Properties predicted by machine learning for real and hypothetical materials (not first-principles results).

[ML-HSE06+SOC] interface of Al0.0625Ga0.9375As with Al0.625Ga0.375As0.375Sb0.625, strained to InP (110) (remark: this method failed a lab check): hole barrier from the first layer into the second = -0.19 eV
[ML-r2SCAN+rVV10] a-Al2O3-La2O3-WO3-Y2O3 (27 mol% Al2O3, 23 mol% La2O3 and 8.7 mol% Y2O3, balance WO3) (remark: a learned potential made the glass): density = 5.60 g/cm³
[ML-r2SCAN] LiAuPt4 (space group F-43m, no. 216): bulk modulus = 188 GPa
[ML-r2SCAN] NbPd3 on H-terminated diamond(111): interface energy = 0.69 J/m²
[ML-r2SCAN] Sc3AlC4 (space group Immm, no. 71): bulk modulus = 170 GPa
[ML-r2SCAN with HSE06 band edges] LiBeP (space group P4/nmm, no. 129), Zn-for-Li substitution (Zn_{Li}), in the growth that favours it most (remark: further charges may be stable): formation energy with Fermi level in mid gap = 1.18 eV
[ML-r2SCAN+rVV10] C19H15N3OS (space group P21, no. 4): formation energy = 0.00 eV per atom
[an ML model of a dielectric-dependent hybrid+SOC] interface of NaNbO3 with SrSn0.25Ti0.75O3, strained to BaZrO3 (001) (remark: this method failed a lab check): hole barrier from the first layer into the second = 0.21 eV